Rough figures, taken from calculations and perturbed at random

| Compound | Space group | Case | Functional | Remark | Result |
|---|---|---|---|---|---|
| 4H-SiC | P63mc | Sc_Si-C_i complex | approximate HSE06 | - | Fermi-level-dependent binding energy at the conduction band's bottom 0.3 eV |
| SiGe, ordered as zinc blende (the real alloy is random) | - | C substituting for Si with Sb occupying one Si site as its nearest neighbour | approximate HSE06 | C_Si–Sb_Si(+1) can rearrange into a lower defect; C_Si(0) can rearrange into a lower defect | fixed-charge binding energy (q = +1) -0.05 eV |
| monoclinic HfO2 | - | Ba_Hf-V_O pair | approximate HSE06 | - | energy gain upon Ba_Hf(-2) + v_O(+2) → Ba_Hf–v_O(0) 2.92 eV |
| HfZrO4 | Pc | Hf vacancy, an ordered alloy | approximate HSE06 | the host may rearrange around v_Hf(-1); v_Hf can rearrange into a lower defect | ε(-1/-2) above the valence band maximum 2.32 eV |
| C | Fd-3m | empty C lattice site and a vacant C site side by side | approximate HSE06 | - | energy of the -1/-2 transition above the valence band top 2.9 eV |
| wurtzite AlN | P63mc | nearest-neighbor pair of Zr substituting for Al and Ga substituting for Al | approximate HSE06 | - | binding energy evaluated at mid-gap 0.03 eV |
| wurtzite GaN | - | nearest-neighbor pair of a vacancy on the Ga site and a Sn atom occupying a Ga site | approximate HSE06 | - | E(-1/-2) − E_VBM 1.78 eV |
| monoclinic ZrO2 | - | Mg on Zr's site next to Ti on Zr's site | approximate HSE06 | - | E_B (neutral) 0.5 eV |
| α-Al2O3 | - | C on O's site next to interstitial Cu | approximate HSE06 | C_O–Cu_i(+5) can rearrange into a lower defect; C_O–Cu_i(+5) may not be converged; the host may rearrange around C_O–Cu_i(+5); a level of C_O–Cu_i may be missing | energy released by the reaction C_O(+3) + Cu_i(+2) → C_O–Cu_i(+5) -0.92 eV |
| diamond cubic Si | Fd-3m | B_Si substitution paired with a Mn interstitial | approximate HSE06 | - | +1/0 transition level relative to the CBM (downward) 0.77 eV |
| monoclinic Ga2O3 | - | interstitial O next to interstitial O | approximate HSE06 | - | pair binding energy at total charge -2 1.11 eV |
| wurtzite ZnO | - | O vacancy with a vacancy left by a missing O atom as its nearest neighbour | approximate HSE06 | - | binding energy of the neutral pair -0.16 eV |
| sinoite (Si2N2O) | - | C_N-O_N complex | approximate HSE06 | C_N–O_N(0) has rearranged away from the named sites | 0/-2 level, VBM-referenced 5.41 eV |
| α-quartz SiO2 | P3221 | C in place of one Si atom beside B replacing a Si atom | approximate HSE06 | - | binding energy with the Fermi level at mid-gap -0.54 eV |
| GeO2 | P42/mnm | Mo on interstitial sites in charge state +2, rutile, unpaired electrons: 2 | approximate r2SCAN | - | migration energy (along [0 0 1]) 1.94 eV |
| wurtzite BeO | P63mc | beryllium vacancy paired with the oxygen vacancy | approximate HSE06 | - | ε(+1/0) above the valence band maximum 1.7 eV |
| hafnon (HfSiO4) | - | Al atom occupying a Si site next to La substituting for Hf | approximate HSE06 | Al_Si–La_Hf can rearrange into a lower defect | binding energy (positive if they attract) (Fermi level at mid-gap) -0.74 eV |
| zinc-blende ZnS | - | 0 state of interstitially diffusing Mo | approximate HSE06 | At the highest saddle the closed shell isn't the lowest electronic state; If the spin changes on the way, to 4 unpaired electrons, the barrier in r2SCAN could be as low as 0.73 eV; If the spin changes on the way, to 4 unpaired electrons, the barrier in HSE06 could be as low as 0.77 eV; If the spin changes on the way, to 2 unpaired electrons, the barrier in r2SCAN in the smaller cell could be as low as 1.20 eV | activation energy for migration (in all three dimensions) 2.02 eV |
| 2H-WS2 | P63/mmc | nearest-neighbour pair of Mo occupying one W site and a vacant S site | approximate HSE06 | - | binding energy of the 0 complex 0.15 eV |
| Y2O3 | - | interstitial Hf atoms in charge state +2, bixbyite | approximate r2SCAN | - | activation energy for migration (in all three dimensions) 1.95 eV |
| AlAs | - | 0 state of interstitial Ni atoms, zinc-blende | approximate r2SCAN | - | migration enthalpy (in all three dimensions) 0.31 eV |
| MgO | - | Sn substituting Mg and migrating via a Mg vacancy [0], rock-salt | approximate HSE06 | - | activation energy for migration (in all three dimensions) 2.81 eV |
| β-Si3N4 | - | Ge_Si substitution paired with O substituting for N | approximate HSE06 | - | binding energy (positive if they attract) (Ge_Si(0) + O_N(+1) → Ge_Si–O_N(+1)) 0.43 eV |
| cubic BAs | F-43m | C on As's site next to Si on B's site | approximate HSE06 | - | binding energy (positive if they attract) (between neutral defects) 3.62 eV |